Surrogate-model predictions

compound; space group; system; theory; remark; result
4H-SiC; -; substitutional boron on the silicon sublattice next to a F_i interstitial; surrogate HSE06; -; reaction energy gain for B_Si(-1) + F_i(-1) → B_Si–F_i(-2) -0.52 eV
monoclinic HfO2; -; nearest-neighbour configuration of W at a site normally held by Hf and an interstitial Cu atom; ML-HSE06; shallow levels aren't counted; +3/+2 level relative to the VBM 2.59 eV
α-quartz SiO2; P3221; nearest-neighbour configuration of one Cd atom in place of a host Si atom and an extra O atom between lattice sites; estimated HSE06; -; complex binding energy with E_F at the valence band's top 1.74 eV
wurtzite GaN; -; S_N-Ta_Ga pair; ML-estimated HSE06; -; binding energy (positive if they attract) (S_N(+1) + Ta_Ga(+1) → S_N–Ta_Ga(+2)) -0.5 eV